# ML estimates for materials that may not exist

ML-r2SCAN+rVV10 with HSE06 band edges predicts that 1L-SnSe/Ca$_2$N (remark: this method failed a lab check) has an n-type Schottky barrier height of 0.7 eV.